Machine-learning estimates, not calculations

- wurtzite GaN, silicon replacing a nitrogen atom paired with a Na_i interstitial: ML-predicted HSE06 (remark: shallow levels aren't counted) charge transition level (+4/+2) below the conduction band minimum 3.18 eV